Estimates, from a fitted model

Columns: ML-estimated energy gap [electron volts]; ML-estimated tensile modulus [gigapascals]; ML-estimated Debye temperature [kelvin]; ML-estimated thermal conductivity [W/m·K]; ML-estimated bulk modulus K [GPa]
Cd3AgAsS6 = 2.08, 44, 210, 0.69, 43
La3.8Ce0.2NSe3Cl3 (space group P63mc) = 2.96, 67, 225, 1.2, 58
ZnYRbSe3 = 2.52, 44, 199, 1.2, 29
Mn0.75Zn0.25O = 3.31, 140, 474, 6.2, 140
Fe4In3Na3Ba3O15 = 2.16, 130, 381, 3.1, 110
Sb2Rh6PtS13 = 0.69, 120, 312, 2.9, 110
FeMnNaO4 = 1.39, 110, 461, 4.2, 90
LaSbN5O16 = 4.25, 28, 258, 1.5, 24